Machine-learning estimates, not calculations

estimated r2SCAN+rVV10 run on boron arsenide (111)B/lithium oxide (111) interface finished: work of separation = 1.8 J/m²
estimated r2SCAN+rVV10 run on P63/mmc Ti2AlN(0001) on Fm-3m DyH2(110) finished: work of separation = 2.2 J/m²
estimated r2SCAN+rVV10 run on ruthenium aluminide (110) deposited on ceria(111) (remark: this method failed a lab check: a work of adhesion's change between two substrates) finished: work of separation = 2 J/m²
estimated r2SCAN+rVV10 run on CaIn2P2(0001)/thallium hexachloroplatinate (111) interface finished: work of separation = 1.1 J/m²
estimated r2SCAN+rVV10 run on ZrMo2(100)/Cu3Au(110) interface finished: work of separation = 3.9 J/m²
estimated r2SCAN+rVV10 run on tin(110)/titanium(III) oxide (11-20) interface finished: work of separation = 1 J/m²
estimated r2SCAN+rVV10 run on TaIr3(111)/YbIn(110) interface finished: work of separation = 3.3 J/m²
estimated r2SCAN+rVV10 run on PmPo(100)/molybdenum(110) interface finished: work of separation = 2.3 J/m²